According to ML-r2SCAN meta-GGA, Cu4SiAs2S5 (P21) (at 300 K) has a lattice thermal conductivity κ_pure of isotopically pure material of 2.75 W m⁻¹ K⁻¹.
According to ML-r2SCAN+rVV10, C13H8Cu2N2O5 (C2/c) has an effective mass of a hole (m*_h) of 11.1 m_e.